compound	space group	theory	remark	result
ScMg5Pt6	Cmmm	ML-r2SCAN meta-GGA	-	plasma frequency 5.96 eV
NbAu2 (11-20) (P6/mmm)/Al (111) (Fm-3m) stack	-	ML-r2SCAN+rVV10	this method failed a lab check	work of separation 3.27 J/m²